A fitted model's guesses (not simulated directly).

MgAg on Ga₂AsP (001) was studied in ML-r²SCAN, where its energy per unit interface area equals 0.5 J m⁻².

Within ML-r²SCAN, PdCu on CdTe(001) is found to have an energy per unit interface area of 0.4 J m⁻².

Pd₂Ga on GaN (0001̄) was studied in ML-r²SCAN, where its energy per unit interface area equals 1.7 J m⁻².

Within ML-r²SCAN, HfPt₃ on ZnO (101̄0) is found to have an energy per unit interface area of 0.8 J m⁻².

Within ML-r²SCAN, Pd₃Sn on α-Ga₂O₃ (0001) is found to have an energy per unit interface area of 1.6 J m⁻².

HfOs on Si (110) was studied in ML-r²SCAN, where its energy per unit interface area equals 1.0 J m⁻².

MgEr on N-terminated diamond (110) was studied in ML-r²SCAN, where its energy per unit interface area equals 3.7 J m⁻².

Ti₃AlC₂ on Si (110), with Hf segregation was studied in ML-r²SCAN, where its energy per unit interface area equals -1.1 J m⁻².

Within ML-r²SCAN, ScAs on BeTe (110) is found to have an energy per unit interface area of 0.3 J m⁻².

Within ML-r²SCAN, HfNi₂Ga on AlSb (001) is found to have an energy per unit interface area of 0.6 J m⁻².

BeAu on AlGaAs2(110) was studied in ML-r²SCAN, where its energy per unit interface area equals 0.8 J m⁻².

ZrNi₂Si₂ on SiGe (110) was studied in ML-r²SCAN, where its energy per unit interface area equals 1.3 J m⁻².

Ni₃B on SiGe (110) was studied in ML-r²SCAN, where its energy per unit interface area equals 0.3 J m⁻².

Within ML-r²SCAN, NbPt₂ on GaSb (110) is found to have an energy per unit interface area of 0.6 J m⁻².

LaCu₂ on Si (110), with Zn segregation was studied in ML-r²SCAN, where its energy per unit interface area equals -0.3 J m⁻².

Mo₃Ga on 3C-SiC (110) was studied in ML-r²SCAN, where its energy per unit interface area equals 2.6 J m⁻².